Within ML-r2SCAN+rVV10, the Mg_Sn + Sn_Mg antisite pair in cubic magnesium tin telluride (MgSn3Te4) in Pm-3m, no. 221 (charge: 0) is found to have an energy to exchange two nearby atoms of -0.01 eV.
Within ML-r2SCAN meta-GGA, the Zr_C + C_Zr antisite pair in tetragonal TiZrCSe in P4/m, no. 83 (charge: 0) is found to have an energy to exchange two nearby atoms of 8.39 eV.
Within ML-r2SCAN meta-GGA, Au and In on each other's sites in CaAu2In5 in Immm (charge: 0) is found to have an energy to exchange two nearby atoms of 0.49 eV.
Within ML-r2SCAN meta-GGA, the Al_Te + Te_Al antisite pair in orthorhombic yttrium aluminum telluride (Y5Al2Te2) in Cmce, no. 64 (charge: 0) is found to have an energy to exchange two nearby atoms of 1.05 eV.
Within ML-r2SCAN+rVV10, the Fe_Ta + Ta_Fe antisite pair in monoclinic iron tantalum selenide (FeTaSe3) in P21/m, no. 11 (charge: 0) is found to have an energy to exchange two nearby atoms of 1.74 eV.
Mg and Zn on each other's sites in ZnMg3Se4 in P-43m (charge: 0) was studied in ML-r2SCAN meta-GGA, where its energy to exchange two nearby atoms equals -0.07 eV.
B and Co on each other's sites in SmCo2B2 in Fddd (charge: 0) was studied in ML-r2SCAN meta-GGA, where its energy to exchange two nearby atoms equals 2.62 eV.
Ni and Li on each other's sites in Li2Ni5O6 in P-3m1 (charge: 0) was studied in ML-r2SCAN+U, where its energy to exchange two nearby atoms equals 1.07 eV.